Surrogate-model predictions

When P4$_{2}$/mnm ruthenium dioxide (110) covered by P$\bar{3}$m1 Ni$_{2}$In$_{3}$(01$\bar{1}$1) is calculated with ML-predicted r2SCAN+rVV10, the W$_{sep}$ is 1.85 J/m^2.
We ran ML-predicted r2SCAN+rVV10 on P2$_{1}$/c hafnium oxide (11$\bar{1}$) covered by Cmmm Nb$_{5}$B$_{6}$(010) (remark: this method failed a lab check: work of separation) and found that its W$_{sep}$ is 2.35 J/m^2.
When P63/mmc NiSb(10-11) on P63mc ZnS(10-10) [4H polytype] is calculated with ML-predicted r2SCAN+rVV10 (remark: this method failed a lab check: work of separation), the W$_{sep}$ is 1.36 J/m^2.
When Pm$\bar{3}$m TbZn(100) covered by Pm$\bar{3}$m TmIn$_{3}$(100) is calculated with ML-predicted r2SCAN+rVV10, the W$_{sep}$ is 2.39 J/m^2.